Estimates, from a fitted model

Columns: ML-estimated thermal conductivity [W/m·K]; ML-estimated shear modulus [GPa]; ML-estimated melting point [kelvins]; ML-estimated energy of formation [eV/atom]
MgBeF4, 9 43.2 1118 -3.73
Ga0.04In0.96Sb, 7.6 22.3 800 -0.15
TbTe0.06HO1.94, 2.2 47.4 1542 -2.83
Ga2CuO4, 6.2 70 1599 -1.85
Mg4CdW3Se11, 1.4 25.6 1361 -0.82
Nd2Fe2O3S2, 2.6 49.3 1862 -2.35
CsGd(SO4)2, 2.2 21.3 1121 -2.36
CaHfSi2O7, 4.0 69 2042 -3.45
CrSiS3, 2.8 24.8 1261 -0.86
Ba0.5Sr0.5CN2, 2.8 17.5 1360 -0.86
SbGeTe3, 0.69 15.4 782 -0.13
AgBiO2, 1.8 19.8 1201 -0.85
Zn0.47Mg0.53Se, 4.9 20.9 1554 -1.18
K2HfTeO6, 6.1 101 1988 -2.37
KZnBi, 2.1 14.9 911 -0.36
Hf2Eu2O7, 2.8 93 2520 -3.71
LaSe0.2S1.8, 1.2 35.3 1719 -2.12
CaMnAs2, 5.4 35.5 1386 -0.81
Sr8.007Si2.043Bi7.949S18Te6, 0.52 19.8 1207 -1.11
Cs9Nb3Si2Hg8Se24, 0.29 9.7 978 -0.87
Te2Sn, 1.7 14.3 842 -0.21
Pnma ErGeSe, 8 42.5 1723 -1.35
SiGe0.5Sn0.5, 19 45.8 1007 0.02
P4/nmm RbNaO, 1.7 15.6 955 -1.32
LiAl3FeF13, 3.8 45.0 1016 -3.50
Pna2_1 LiGa0.8In0.2S2, 4.9 21.8 1255 -1.20
CuMoO2, 7.0 54 1677 -1.45
K2AlIrF9, 1.6 20.2 874 -2.82
CuNi0.6Sn1.4S4, 1.0 28.4 1042 -0.51
Zn0.8Be0.2Se, 5.0 32.5 1637 -0.88
MgAg2SnSe4, 0.67 13.2 1119 -0.56
Sr4ErBi3O10, 1.1 34.0 1504 -2.45